Estimates for ideal, clean interfaces

compound	method	remark	work of separation [J/m²]
InSe(0001) [R3m]/Hf2N2S(0001) [P-3m1] stack	surrogate r2SCAN+rVV10	-	0.3
TbHg(100) [Pm-3m]/Fe2O3(01-12) [R-3c] stack	surrogate r2SCAN+rVV10	this method failed a lab check: work of separation	3.5
ThRh3(100) [Pm-3m]/CsPbF3(100) [Pm-3m] stack	surrogate r2SCAN+rVV10	this method failed a lab check: work of separation	1.4
P42/mnm IrO2(100) on Fm-3m Pt(100)	surrogate r2SCAN+rVV10	-	2.6
MgO(100) [Fm-3m]/AgCd2GaS4(100) [Pmn2_1] stack	surrogate r2SCAN+rVV10	-	0.5
TiRu(110) [Pm-3m]/HgIn(01-12) [R-3m] stack	surrogate r2SCAN+rVV10	-	2.7
Ca3WO6(10-1) [P2_1/c]/Mg3NF3(100) [Pm-3m] stack	surrogate r2SCAN+rVV10	-	1
ScTe(10-13) [P6_3/mmc]/SrIn2P2(0001) [P6_3/mmc] stack	surrogate r2SCAN+rVV10	this method failed a lab check: work of separation	1.7
Nb2C(100) [Pnma]/NaLuS2(0001) [R-3m] stack	surrogate r2SCAN+rVV10	this method failed a lab check: work of separation	1.3
R-3m B(10-11) on Cmcm SnSe(010)	surrogate r2SCAN+rVV10	-	1.7
LaMg2(100) [Fd-3m]/NbAu2(11-20) [P6/mmm] stack	surrogate r2SCAN+rVV10	-	2.9
Hf2Te(001) [C2/m]/YbIn(110) [Pm-3m] stack	surrogate r2SCAN+rVV10	-	1.3
NbGe2(0001) [P6_222]/Co(0001) [P6_3/mmc] stack	surrogate r2SCAN+rVV10	-	3.8
Nb3Te(100) [Pm-3n]/Ca4Sb2O(001) [I4/mmm] stack	surrogate r2SCAN+rVV10	this method failed a lab check: work of separation	1.3
ZrO2(110) [Pca2_1]/ScAlO3(001) [Pnma] stack	surrogate r2SCAN+rVV10	-	2.3
Fm-3m Al(110) on Fm-3m TbTe(100)	surrogate r2SCAN+rVV10	-	0.9
PtSn(10-11) [P6_3/mmc]/Bi2Te2Se(0001) [R-3m] stack	surrogate r2SCAN+rVV10	this method failed a lab check: work of separation	1
Bi3Se4(0001) [R-3m]/NbN(100) [Fm-3m] stack	surrogate r2SCAN+rVV10	-	1.3
Ag3Sn(100) [Pmmn]/InTe(111) [Fm-3m] stack	surrogate r2SCAN+rVV10	-	1
P4/mbm YB4(001) on I-43d Sc4C3(100)	surrogate r2SCAN+rVV10	this method failed a lab check: work of separation	4.3
AlGaAs2(100) [P-4m2] [zincblende (110)]/InS(100) [Pnnm] stack	surrogate r2SCAN+rVV10	-	1
Ti3AlC2(0001) [P6_3/mmc]/Sm(0001) [P6_3/mmc] stack	surrogate r2SCAN+rVV10	-	2.9
Nb3B2(110) [P4/mbm]/Ho2O2Se(0001) [P-3m1] stack	surrogate r2SCAN+rVV10	this method failed a lab check: work of separation	2.2
Pca21 PtGeSe(010) on Fd-3m ZnGa2O4(100)	surrogate r2SCAN+rVV10	-	1.3
Ta2C(10-10) [P-3m1]/NbB2(0001) [P6/mmm] stack	surrogate r2SCAN+rVV10	-	5.8
Nb3Au(110) [Pm-3n]/V2GaC(0001) [P6_3/mmc] stack	surrogate r2SCAN+rVV10	-	4.9
TaC(100) [Fm-3m]/Ti2AlN(10-10) [P6_3/mmc] stack	surrogate r2SCAN+rVV10	-	1.6
Pt2Si3(0001) [P6_3/mmc]/AgCd2GaS4(010) [Pmn2_1] stack	surrogate r2SCAN+rVV10	this method failed a lab check: work of separation	1.3
Cmcm ZrSi2(001) on P4/mmm CuAu(101)	surrogate r2SCAN+rVV10	-	2.7
SrCaSi(001) [Pnma]/MgB9N(0001) [R-3m] stack	surrogate r2SCAN+rVV10	-	1.5
NbC(100) [Fm-3m]/TbHg(111) [Pm-3m] stack	surrogate r2SCAN+rVV10	-	2.2
ScPt3(111) [Pm-3m]/VNi3(112) [I4/mmm] stack	surrogate r2SCAN+rVV10	-	4.4